Surrogate-model predictions

TiSi<sub>2</sub>(010) (Cmcm)/L12 HfIr<sub>3</sub>(100)
functional: ML-predicted r2SCAN+rVV10
ideal work of separation (W<sub>sep</sub>): 5.56 J/m²

Fm-3m HfB12(111) on Fm-3m YB12(111)
functional: ML-predicted r2SCAN+rVV10
ideal work of separation (W<sub>sep</sub>): 6.65 J/m²

Pnma Ni3B(001) on I41md NbP(001)
functional: ML-predicted r2SCAN+rVV10
ideal work of separation (W<sub>sep</sub>): 4.8 J/m²

cubic ScSb(100)/Mn5Si3-type Y<sub>5</sub>Si<sub>3</sub>(10-10)
functional: ML-predicted r2SCAN+rVV10
ideal work of separation (W<sub>sep</sub>): 1.72 J/m²

Pnma Cr3C(001) on Fm-3m CdO(100)
functional: ML-predicted r2SCAN+rVV10
remark: this method failed a lab check: work of separation
ideal work of separation (W<sub>sep</sub>): 2.62 J/m²

P42/mnm Ti2N(210) on P4/mbm Nb3B2(111)
functional: ML-predicted r2SCAN+rVV10
ideal work of separation (W<sub>sep</sub>): 4.64 J/m²

CuAu(101)/zircon-type HfSiO<sub>4</sub>(100)
functional: ML-predicted r2SCAN+rVV10
remark: this method failed a lab check: a work of adhesion's change between two substrates
separation work: 0.73 J/m²

Be(0001)/scheelite-type HfGeO<sub>4</sub>(001)
functional: ML-predicted r2SCAN+rVV10
remark: this method failed a lab check: a work of adhesion's change between two substrates
separation work: 1.28 J/m²

CuZn(110)/B-type pentoxide-type Nb<sub>2</sub>O<sub>5</sub>(110)
functional: ML-predicted r2SCAN+rVV10
remark: this method failed a lab check: a work of adhesion's change between two substrates
separation work: 0.88 J/m²

hexagonal NbN(10-11)/body-centered tetragonal In(101)
functional: ML-predicted r2SCAN+rVV10
ideal work of separation (W<sub>sep</sub>): 2.59 J/m²

orthorhombic ScAlN<sub>2</sub>(100) [wurtzite (11-20)]/rhombohedral BaNiF<sub>6</sub>(11-20)
functional: ML-predicted r2SCAN+rVV10
ideal work of separation (W<sub>sep</sub>): 2.72 J/m²

cubic InAs(110)/rhombohedral RbHoS<sub>2</sub>(10-14)
functional: ML-predicted r2SCAN+rVV10
ideal work of separation (W<sub>sep</sub>): 0.47 J/m²

P4/mmm PdHg(101) on Pm-3m ScAl3(111)
functional: ML-predicted r2SCAN+rVV10
ideal work of separation (W<sub>sep</sub>): 2.81 J/m²

cubic HoTe(100)/rhombohedral CuAlO<sub>2</sub>(01-12)
functional: ML-predicted r2SCAN+rVV10
remark: this method failed a lab check: work of separation
ideal work of separation (W<sub>sep</sub>): 0.96 J/m²

cubic Fe(110)/rock-salt MgO(100)
functional: ML-predicted r2SCAN+rVV10
remark: this method failed a lab check: work of separation
ideal work of separation (W<sub>sep</sub>): 0.86 J/m²

Pa-3 CuS2(110) on Fm-3m CaS(100)
functional: ML-predicted r2SCAN+rVV10
remark: this method failed a lab check: work of separation
ideal work of separation (W<sub>sep</sub>): 0.48 J/m²

orthorhombic SrNbO<sub>3</sub>(010)/anti-ThCr2Si2-type Gd<sub>2</sub>BiO<sub>2</sub>(001)
functional: ML-predicted r2SCAN+rVV10
ideal work of separation (W<sub>sep</sub>): 2.44 J/m²

cubic TaN(100)/orthorhombic BaPd(111)
functional: ML-predicted r2SCAN+rVV10
ideal work of separation (W<sub>sep</sub>): 1.32 J/m²

L12 Ni<sub>3</sub>Si(111)/orthorhombic SiSe<sub>2</sub>(010)
functional: ML-predicted r2SCAN+rVV10
remark: this method failed a lab check: work of separation
ideal work of separation (W<sub>sep</sub>): 0.85 J/m²

bcc Cs(110)/rutile RuO<sub>2</sub>(110)
functional: ML-predicted r2SCAN+rVV10
ideal work of separation (W<sub>sep</sub>): 1.51 J/m²

Ba(110)/fluorite-type CeO<sub>2</sub>(111)
functional: ML-predicted r2SCAN+rVV10
remark: this method failed a lab check: a work of adhesion's change between two substrates
separation work: 2.04 J/m²

Pm-3m BaSnO3(100) on P42/mnm GeO2(100)
functional: ML-predicted r2SCAN+rVV10
ideal work of separation (W<sub>sep</sub>): 1.1 J/m²

A15 Cr<sub>3</sub>Si(100)/MAX-phase Ti<sub>2</sub>AlN(10-10)
functional: ML-predicted r2SCAN+rVV10
ideal work of separation (W<sub>sep</sub>): 2.68 J/m²

rhombohedral HgIn(01-12)/cubic CdSe(110)
functional: ML-predicted r2SCAN+rVV10
remark: this method failed a lab check: work of separation
ideal work of separation (W<sub>sep</sub>): 0.58 J/m²

AlB2-type YbSi<sub>2</sub>(10-11)/zinc-blende BeTe(110)
functional: ML-predicted r2SCAN+rVV10
remark: this method failed a lab check: work of separation
ideal work of separation (W<sub>sep</sub>): 1 J/m²

hexagonal WS<sub>2</sub>(0001)/monoclinic BaBiO<sub>3</sub>(001)
functional: ML-predicted r2SCAN+rVV10
ideal work of separation (W<sub>sep</sub>): 0.29 J/m²

P21/m ZrSe3(001) on P42/nmc ZrO2(001)
functional: ML-predicted r2SCAN+rVV10
ideal work of separation (W<sub>sep</sub>): 0.33 J/m²

Im-3m Cr(100) on P63/mmc LiNbO2(0001)
functional: ML-predicted r2SCAN+rVV10
remark: this method failed a lab check: work of separation
ideal work of separation (W<sub>sep</sub>): 0.53 J/m²

monoclinic Ni<sub>3</sub>Sn<sub>4</sub>(20-1)/cubic LaZn(100)
functional: ML-predicted r2SCAN+rVV10
ideal work of separation (W<sub>sep</sub>): 2.68 J/m²

orthorhombic IrGe(011)/trigonal Ta<sub>2</sub>C(0001)
functional: ML-predicted r2SCAN+rVV10
ideal work of separation (W<sub>sep</sub>): 4.27 J/m²

Fd-3m Si(110) on R-3m CaCN2(11-20)
functional: ML-predicted r2SCAN+rVV10
ideal work of separation (W<sub>sep</sub>): 1.14 J/m²

cubic NbO(100)/hexagonal WN(10-10)
functional: ML-predicted r2SCAN+rVV10
ideal work of separation (W<sub>sep</sub>): 4.43 J/m²